compound  symmetry  case  method  ionization energy [eV]
manganese tin sulfide (MnSn2S3)  Pnma, No. 62  (013) surface plane  ML-DFT (r2SCAN)  4.75
strontium indium oxide (Sr2In2O5)  Ima2, No. 46  (010) surface plane  ML-DFT (r2SCAN)  5.77